Machine-learning estimates, not calculations

cubic NaF (100) on cubic SrTe (100) | ML-predicted r2SCAN+rVV10 | work of separation (WoS) 0.42 J/m^2
rhombohedral PtCoO2 (01-12) on orthorhombic Mo2C (101) | ML-predicted r2SCAN+rVV10 | work of separation (WoS) 3.1 J/m^2
cubic FeNi3 (100) on cubic TiCoSb (110) | ML-predicted r2SCAN+rVV10 (remark: this method failed a lab check: work of separation) | work of separation (WoS) 3.65 J/m^2
P4/mbm Mo3B2(201) on P-43m Cu3TaTe4(110) | ML-predicted r2SCAN+rVV10 (remark: this method failed a lab check: work of separation) | work of separation (WoS) 1.44 J/m^2
cubic Nb (110) on rhombohedral Sr2NBr (0001) | ML-predicted r2SCAN+rVV10 (remark: this method failed a lab check: work of separation) | work of separation (WoS) 0.68 J/m^2
Ni (001) on Li3PO4 (110) | ML-predicted r2SCAN+rVV10 (remark: this method failed a lab check: a work of adhesion's change between two substrates) | interfacial cleavage energy 0.72 J/m^2
orthorhombic ZrPtGe (001) on hexagonal InGaO3 (10-10) | ML-predicted r2SCAN+rVV10 (remark: this method failed a lab check: work of separation) | work of separation (WoS) 1.99 J/m^2
monoclinic As2Se3 (010) on cubic K3OI (110) | ML-predicted r2SCAN+rVV10 | work of separation (WoS) 0.3 J/m^2
orthorhombic FeAl6 (100) on orthorhombic IrSi (101) | ML-predicted r2SCAN+rVV10 | work of separation (WoS) 2.87 J/m^2
P213 CoSi(100) on Pnma LaAsTe(101) | ML-predicted r2SCAN+rVV10 (remark: this method failed a lab check: work of separation) | work of separation (WoS) 1.07 J/m^2
tetragonal In (001) on cubic LaMg3 (100) | ML-predicted r2SCAN+rVV10 | work of separation (WoS) 1.87 J/m^2
Pm-3m YbIn(100) on Pbca ZnAs(001) | ML-predicted r2SCAN+rVV10 (remark: this method failed a lab check: work of separation) | work of separation (WoS) 1.64 J/m^2
orthorhombic LaRh (111) on cubic Nb (100) | ML-predicted r2SCAN+rVV10 | work of separation (WoS) 3.12 J/m^2
cubic YNi2 (111) on orthorhombic Zr3AlN (001) | ML-predicted r2SCAN+rVV10 | work of separation (WoS) 2.79 J/m^2
tetragonal Pt2Si (101) on hexagonal HfB2 (10-11) | ML-predicted r2SCAN+rVV10 | work of separation (WoS) 3.08 J/m^2
Cmcm TaB(010) on R-3m YOF(0001) | ML-predicted r2SCAN+rVV10 (remark: this method failed a lab check: work of separation) | work of separation (WoS) 1.25 J/m^2
Fm-3m AgCl(110) on Pnnm OsAs2(010) | ML-predicted r2SCAN+rVV10 | work of separation (WoS) 1.21 J/m^2
monoclinic TaSb2 (20-1) on TaN (10-11) (P-6m2) | ML-predicted r2SCAN+rVV10 | work of separation (WoS) 2.8 J/m^2
hexagonal Ru (0001) on hexagonal Zr5Ge3 (10-10) | ML-predicted r2SCAN+rVV10 | work of separation (WoS) 4.49 J/m^2
orthorhombic Cu3Sn (001) on trigonal Ag2BaS2 (0001) | ML-predicted r2SCAN+rVV10 (remark: this method failed a lab check: work of separation) | work of separation (WoS) 1.12 J/m^2
tetragonal CoPt (100) on cubic CaF2 (110) | ML-predicted r2SCAN+rVV10 (remark: this method failed a lab check: work of separation) | work of separation (WoS) 1.41 J/m^2
cubic CoGa (110) on cubic Pd (111) | ML-predicted r2SCAN+rVV10 | work of separation (WoS) 3.75 J/m^2
cubic LaPb3 (110) on rhombohedral RbDyS2 (10-14) | ML-predicted r2SCAN+rVV10 (remark: this method failed a lab check: work of separation) | work of separation (WoS) 0.88 J/m^2
P4132 Mo3Al2C(110) on R-3m Bi(01-12) | ML-predicted r2SCAN+rVV10 | work of separation (WoS) 1.91 J/m^2